Estimates, from a fitted model

Columns: ML-estimated elastic constant C12 [GPa]; ML-estimated bulk modulus [gigapascals]; ML-estimated Young's modulus [GPa]; ML-estimated melting point [kelvin]
K4Dy2Ir3O11 | 90, 110, 120, 1600
PrInS3 | 53, 75, 78, 1400
Rb2AgBiCl6 | 20.9, 27, 23, 760
Cu0.99B0.01 [P63/mmc] | 124, 140, 130, 1300
ScFeTeO6 | 146, 170, 230, 1600
CrRh5SnPt2 | 175, 230, 250, 1800
FeZn0.4Cu0.6O2 | 115, 160, 130, 1600
Ir0.93Zn0.07 | 221, 340, 490, 2400
La2ZnSF6 | 67, 90, 100, 1500
Ta0.18W0.82 | 196, 290, 370, 3400
TiC2 | 136, 210, 330, 2500
Cr1.4La0.6O3 | 109, 170, 200, 2300
BaCsF3 | 23.2, 37, 42, 1300
Mo3Se0.73Si6.27 | 108, 180, 320, 2000
B4Co2Nb3Si4 | 148, 230, 380, 2100
SrH2S2 [P-3m1] | 17.5, 20, 27, 820
Lu5Si4 | 42.8, 90, 150, 2000
HoB2Pt2C | 187, 220, 230, 2200
CeNi5Ir | 139, 170, 200, 1700
Re3In7 | 73, 100, 140, 1300
In0.9Ga0.1Sb | 36.3, 48, 57, 800
K2AgBiCl6 [Fm-3m] | 21.2, 26, 22, 730
La2C0.7365N2.2095 [I-43d] | 66, 100, 120, 1700
MnCoTe2 | 33.7, 44, 62, 1100
HoMn2SiAu [I4/mmm] | 67, 110, 150, 1600
BaGa2O4 | 60, 80, 100, 1800
CoLa9MnNi4 | 27.9, 41, 41, 840
PAuO4 [P3121] | 21.9, 26, 45, 800
CaCo4 | 80, 110, 120, 1400